Estimated by a model fitted to DFT

4H-SiC, C-vacancy-assisted migration of C-site Zr, charge state +2 by estimated DFT-r2SCAN => migration barrier 4.47 eV